ML-DFT (r2SCAN) predicts that the (10$\bar{1}$0) surface of Mg$_3$AsP$_2$ (No. 189) has a r²SCAN adsorption energy of H of -0.29 eV.